Estimated by a model fitted to DFT

At the ML-estimated HSE06 level, the complex formed by Si substituting for W and I substituting for Se in 2H-WSe2 shows a pair binding energy for I(Se) (q = +1) + Si(W) (q = -1) ⇌ (I(Se)-Si(W)) (q = 0) (positive if bound) of 0.56 eV. At the estimated HSE06 level, the complex formed by Se substituting for O and Ni substituting for Ge in hexagonal GeO2 shows a pair binding energy for Ni(Ge) (q = 0) + Se(O) (q = 0) ⇌ (Ni(Ge)-Se(O)) (q = 0) (positive if bound) of 2.15 eV.